All values below are estimates from a machine-learned model of what the named method would give, not calculations or measurements. Some random noise has been added.

Q: What is the ML-estimated HSE binding energy of the complex (neutral pair from neutral constituents, isolated defects minus complex) for lithium incorporated on the aluminum sublattice neighboring titanium in an interstitial position (Li<sub>Al</sub>–Ti<sub>i</sub>) in theta-Al<sub>2</sub>O<sub>3</sub>? A: 10.5 eV.
ML-estimated HSE predicts the E_bind (neutral pair from neutral constituents, energy cost of separating the pair) for Na on Zn's site next to interstitial Hf in zinc-blende ZnS (F-43m) to be 3.96 eV.
Our ML-estimated HSE estimate of the binding energy (positive if they attract) (between neutral defects) for interstitial Na next to interstitial W in zinc-blende ZnSe (F-43m) is 0.2 eV.
Entry for Sr on Be's site next to Te on O's site in wurtzite BeO (P63mc): ML-estimated HSE binding energy (positive if they attract) (between neutral defects) = about -0.88 eV.
This section concerns the nearest-neighbour configuration of the Na-on-W substitution and Bi on the S sublattice in ML WS2, whose neutral-state binding energy in ML-estimated HSE is 0.9 eV.
Turning to the 1NN complex of F substituting for Se with Si occupying one Se site in ML WSe2, the ML-estimated HSE complex binding energy (sum of the two neutral formation energies minus that of the neutral pair) amounts to 1.4 eV.
ML-estimated HSE predicts the pair binding energy (isolated defects minus complex) for neutral defects for a nearest-neighbor Mo$_{i}$–Br$_{S}$ pair in tungstenite (WS$_2$) (P6$_3$/mmc, #194) to be 0.27 eV.
We report the ML-estimated HSE binding energy Eb (positive if bound) for neutral defects for the Bi-Si pair (Bi_N–Si_N) in zinc-blende boron nitride as 1.85 eV.
For reference, the ML-estimated HSE binding energy of the complex (neutral pair from neutral constituents, isolated defects minus complex) for C on N's site next to Cr on B's site in BN (F-43m) is 1.69 eV.
Method: ML-estimated HSE; property: complex binding energy (neutral defects, positive means attraction); structure: interstitial Ni next to interstitial Pd in zinc-blende ZnS (F-43m); value: 1.23 eV.
Method: ML-estimated HSE; property: complex binding energy (positive = bound) for neutral defects; structure: a Pd–B defect pair (PdGa–BGa) in alpha-GaN; value: about 1.19 eV.
